ML estimates (not first-principles results):

Ag(001) on CuAlO2(01−12) (delafossite structure) by ML-r²SCAN+rVV10 with HSE06 band edges → electron barrier 1.45 eV
Pb(001) on Y2Si2O7(110) (thortveitite structure) by ML-r²SCAN+rVV10 with HSE06 band edges → electron barrier 2.58 eV
CuAu(101) bonded to Zr-terminated CaZrO$_{3}$(010) by ML-r²SCAN+rVV10 with HSE06 band edges → electron barrier 2.53 eV
Sb(0001) bonded to GaPO$_{4}$(01−12) by ML-r²SCAN+rVV10 with HSE06 band edges → electron barrier 2.20 eV
RuAl(110) bonded to MgF$_{2}$(110) by ML-r²SCAN+rVV10 with HSE06 band edges → electron barrier 2.86 eV
Ag(111) on Sc2O3(110) (bixbyite structure) by ML-r²SCAN+rVV10 with HSE06 band edges → electron barrier 2.60 eV
CuZn(110) bonded to PbWO$_{4}$(001) by ML-r²SCAN+rVV10 with HSE06 band edges → electron barrier 1.30 eV
Cu(001) bonded to β-gallia-type Ga$_{2}$O$_{3}$(010) by ML-r²SCAN+rVV10 with HSE06 band edges → electron barrier 1.26 eV